SrVSi2O6 [C2/c], at a temperature of 300 K | ML-r²SCAN+U | isotopically pure κph: 7.3 W/(m·K)
Li2GeOS2 [Cmc21], at a temperature of 300 K | ML-r2SCAN | isotopically pure κph: 7.7 W/(m·K)
bismuth sulfide (Bi2S3) [P-3m1], at a temperature of 300 K | ML-r²SCAN+rVV10 | isotopically pure κph: 2.68 W/(m·K)
rubidium praseodymium sulfide (RbPrS2) [R-3m], at a temperature of 300 K | ML-r²SCAN+rVV10 | isotopically pure κph: 3.8 W/(m·K)
Mg18CdTe15Se4 [P1], at a temperature of 300 K | ML-r²SCAN+rVV10 | isotopically pure κph: 5.8 W/(m·K)
KGa12SbH4O22 [Imma] | ML-r2SCAN | average lattice thermal conductivity κL at 300 K without isotope scattering (Boltzmann transport equation, r2SCAN): 3.07 W/(m·K)
AuAlGeS4 [I-4], at 300 K | ML-r2SCAN | isotopically pure κph: 1.10 W/(m·K)
lithium tin phosphide (Li8SnP4) [Fd-3m], at a temperature of 300 K | ML-r2SCAN | isotopically pure κph: 2.83 W/(m·K)
CdSe [P42/mnm], at 300 K | ML-r²SCAN+rVV10 | isotopically pure κph: 2.24 W/(m·K)
cesium gadolinium cadmium selenide (CsGdCdSe3) [Cmcm] | ML-r²SCAN+rVV10 | average lattice thermal conductivity κL at 300 K without isotope scattering (Boltzmann transport equation, r2SCAN): 1.27 W/(m·K)
YSF [P4/nmm], at a temperature of 300 K | ML-r2SCAN | isotopically pure κph: 5.6 W/(m·K)
C9H8O4S [P-1] | ML-r2SCAN | average lattice thermal conductivity κL at 300 K without isotope scattering (Boltzmann transport equation, r2SCAN): 1.56 W/(m·K)
CdAl2GeP4 [I-42m] | ML-r2SCAN | average lattice thermal conductivity κL at 300 K without isotope scattering (Boltzmann transport equation, r2SCAN): 23.0 W/(m·K)
ordered Cd0.75Mg0.25S [P-43m], at a temperature of 300 K | ML-r2SCAN | isotopically pure κph: 9.1 W/(m·K)
bismuth molybdenum ruthenium oxide (Bi2MoRuO8) [Pna21], at a temperature of 300 K | ML-r²SCAN+U | isotopically pure κph: 1.90 W/(m·K)
Mg2Cr3FePb2S2O8 [P1], at a temperature of 300 K | ML-r2SCAN | isotopically pure κph: 2.67 W/(m·K)
bismuth aluminum selenide (BiAlSe3) [Ama2], at a temperature of 300 K | ML-r²SCAN+rVV10 | isotopically pure κph: 1.61 W/(m·K)
barium cerium manganese sulfide (Ba3CeMnS6) [R-3c], at a temperature of 300 K | ML-r²SCAN+rVV10 | isotopically pure κph: 1.74 W/(m·K)
potassium lithium lead selenide (KLiPbSe2) [C2/m], at a temperature of 300 K | ML-r²SCAN+rVV10 | isotopically pure κph: 0.98 W/(m·K)
Rb4Y3Sc3Zn5O16 [P21], at 300 K | ML-r2SCAN | isotopically pure κph: 2.79 W/(m·K)
Ba3Gd2Br4Cl8 [P4/mbm], at 300 K | ML-r2SCAN | isotopically pure κph: 0.57 W/(m·K)
Ra6Y2B4O15 [F-43m], at 300 K | ML-r2SCAN | isotopically pure κph: 1.20 W/(m·K)
SrMn3Cu3NiCl13 [P2/c], temperature: 300 | ML-r2SCAN | average lattice thermal conductivity κL at 300 K without isotope scattering (Boltzmann transport equation, r2SCAN): 0.76 W/(m·K)
lithium scandium tantalum oxide (LiSc2TaO6) [P21/c], at a temperature of 300 K | ML-r2SCAN | isotopically pure κph: 2.60 W/(m·K)